Estimates, from a fitted model

# ML-estimated band gap energy [eV]; ML-estimated thermal conductivity k [W/(m K)]; ML-estimated incompressibility [gigapascals]
BaSc3In2Sb9Te22 = 0.43 0.54 32.6
K2Sn(AsSe3)2 = 1.50 0.76 20.5
CuHg0.08Cd1.92InSe4 [F-43m, No. 216] = 0.99 2.33 52
Ag8Sn0.87Ge0.13Se6 = 0.83 0.256 46.3
EuAgZnP2 = 0.88 2.16 64
Tl0.94In0.8Sn0.06Se2 = 1.63 0.438 24.3
Cu0.05Li0.95GaO2 = 3.51 9.1 97
Cs2In0.44AgSb0.56Br6 = 2.22 0.329 21.9